Neural-network predictions for materials that may not exist (not calculations).

formula & space group & theory & E$_{f}$ [eV/atom] \\
\hline
Sc$_{2}$TiPd$_{3}$ & No. 65 & ML-r2SCAN+rVV10 & -0.75 \\
Sc(OH)$_{3}$ & No. 148 & ML-r²SCAN & -2.07 \\
LaIrPtGa2 & P4/nmm & ML-r²SCAN & -0.97 \\
Hf2PtAl3 & R-3m & ML-PBEsol & -0.77 \\